Machine-learning estimates, not calculations

- SiC, Sc(C) diffusing via V(C) in the +3 charge state, 3C: ML-estimated r2SCAN migration barrier 5.58 eV